These calculated values have been blurred a little, so none is exact.

Within approximate HSE, the binding energy for Ge_C⁰ + S_C⁺ → (Ge_C–S_C)⁺ (energy cost of separating the pair) for Ge on C's site next to S on C's site in C (Fd-3m) comes to -0.42 eV.
Within approximate HSE, the binding energy for Hf_In⁺ + W_In²⁺ → (Hf_In–W_In)³⁺ (energy cost of separating the pair) for a pair made of hafnium incorporated on the indium sublattice and tungsten incorporated on the indium sublattice in InGaZnO4 (P2/m, monoclinic, ordered mixed crystal) comes to -0.14 eV.
Our approximate HSE estimate of the binding energy for F_O⁻ + Y_Al⁰ → (F_O–Y_Al)⁻ (energy cost of separating the pair) for a pair made of fluorine incorporated on the oxygen sublattice and yttrium incorporated on the aluminum sublattice in alpha-Al2O3 is about 1.32 eV.
Turning to a pair made of silicon incorporated on the hafnium sublattice and a copper interstitial defect in m-HfO2, the approximate PBE0 binding energy for Si_Hf⁻ + Cu_i⁺ → (Si_Hf–Cu_i)⁰ (energy cost of separating the pair) amounts to 1.90 eV.
The approximate r²SCAN functional places the binding energy for S_O⁰ + Sn_Si⁰ → (S_O–Sn_Si)⁰ (energy cost of separating the pair) for a pair made of sulfur incorporated on the oxygen sublattice and tin incorporated on the silicon sublattice in α-quartz SiO2 at 0.60 eV.
For a pair made of zirconium incorporated on the silicon sublattice and the oxygen vacancy in alpha-quartz SiO2 (remark: Zr_Si–v_O(+2) may not be converged), we find the approximate HSE binding energy for Zr_Si⁰ + V_O²⁺ → (Zr_Si–V_O)²⁺ (energy cost of separating the pair) to be 1.62 eV.
The table lists the approximate PBE0 binding energy for O_i²⁻ + O_i²⁻ → (O_i–O_i)⁴⁻ (energy cost of separating the pair) for interstitial O next to interstitial O in α-Al2O3 (R-3c) (remark: O_i–O_i(-4) may not be converged) as about 0.01 eV.
Property: binding energy for V_Ca⁰ + V_F⁺ → (V_Ca–V_F)⁺ (energy cost of separating the pair); system: a vacancy of Ca next to a vacancy of F in CaF2 (Fm-3m) (remark: the host may rearrange around v_Ca–v_F(+1); the host may rearrange around v_Ca(0)); approximate HSE value: 0.74 eV.
Note on a pair made of boron incorporated on the magnesium sublattice and fluorine incorporated on the oxygen sublattice in MgO (Fm-3m, cubic) (remark: B_Mg–F_O can rearrange into a lower defect): binding energy for B_Mg⁰ + F_O⁺ → (B_Mg–F_O)⁺ (energy cost of separating the pair) with approximate HSE is about 0.81 eV.
Within approximate r²SCAN, the binding energy for C_Si⁰ + H_i⁺ → (C_Si–H_i)⁺ (energy cost of separating the pair) for a pair made of a substitutional carbon impurity and a hydrogen interstitial defect in diamond cubic Si (Fd-3m, cubic) comes to 0.62 eV.
As for a pair made of lithium incorporated on the gallium sublattice and zinc incorporated on the gallium sublattice in wurtzite GaN, the binding energy for Li_Ga⁰ + Zn_Ga⁻ → (Li_Ga–Zn_Ga)⁻ (energy cost of separating the pair) with approximate r²SCAN comes out at 0.16 eV.
The short answer is that the approximate r²SCAN binding energy for N_O⁻ + Na_i⁺ → (N_O–Na_i)⁰ (energy cost of separating the pair) for a pair made of nitrogen incorporated on the oxygen sublattice and a sodium interstitial defect in quartz (SiO2) (P3_221, trigonal) is 0.9 eV.
The approximate r²SCAN result for the binding energy for P_Si⁺ + Ti_Si⁰ → (P_Si–Ti_Si)⁺ (energy cost of separating the pair) of a pair made of phosphorus incorporated on the silicon sublattice and titanium incorporated on the silicon sublattice in β-Si3N4 is -0.18 eV.
According to approximate HSE, the binding energy for Ta_Zr⁺ + V_Zr⁴⁻ → (Ta_Zr–V_Zr)³⁻ (energy cost of separating the pair) for a pair made of tantalum incorporated on the zirconium sublattice and the zirconium vacancy in monoclinic ZrO2 (remark: v_Zr can rearrange into a lower defect) equals 1.03 eV.
Estimated binding energy for Fermi level at the host's own trapped hole's level (energy cost of separating the pair) for a pair made of carbon incorporated on the oxygen sublattice and lanthanum incorporated on the zirconium sublattice in ordered Hf0.5Zr0.5O2 (Pc, monoclinic, ordered mixed crystal) (remark: the host may rearrange around C_O–La_Zr(+5); C_O–La_Zr(+5) may not be converged; the host may rearrange around C_O(+6); C_O(+6) may not be converged; the host may rearrange around La_Zr(+2)) (approximate HSE): about 1.18 eV.
